In$_{0.625}$Al$_{0.3125}$Ga$_{0.0625}$As/In$_{0.6875}$Al$_{0.0625}$Ga$_{0.25}$As$_{0.375}$P$_{0.625}$ heterojunction, pseudomorphic on GaAs(001) / ML-HSE06+SOC (remark: this method failed a lab check) / hole barrier from In$_{0.625}$Al$_{0.3125}$Ga$_{0.0625}$As into In$_{0.6875}$Al$_{0.0625}$Ga$_{0.25}$As$_{0.375}$P$_{0.625}$: 0.22 eV
bilayer Mn2SiAsSe2 / ML-r2SCAN+rVV10 (remark: this method failed a lab check) / work of adhesion (W$_{ad}$): 0.365 J/m²
LaGdAg2C4O12 (space group P-1), (1-10) surface / ML-DFT-r2SCAN / ionization potential: 5.84 eV
TlBi$_3$O$_4$Cl$_2$ (space group Amm2, #38), (100)-oriented surface, from the bulk band edges / ML-DFT-r2SCAN / ionization potential: 5.93 eV
La6ReO12 (space group R-3) / ML-DFT-r2SCAN / estimated electronic band gap: 0.51 eV
InGaP$_2$(100) (P$\bar{4}$m2) [zincblende (110)] with a RbI(110) (Fm$\bar{3}$m) overlayer / ML-r2SCAN+rVV10 with HSE06 band edges / hole barrier from RbI into InGaP$_2$: -1.71 eV
Ca$_2$HfZrS$_6$ (space group P2$_1$/c, #14) / ML-DFT-HSE06 / estimated electronic band gap: 2.31 eV
CaGeN$_2$(101) (I$\bar{4}$2d)/SiSe$_2$(010) (Ibam) stack / ML-r2SCAN+rVV10 (remark: this method failed a lab check) / ideal work of separation (W$_{sep}$): 0.39 J/m²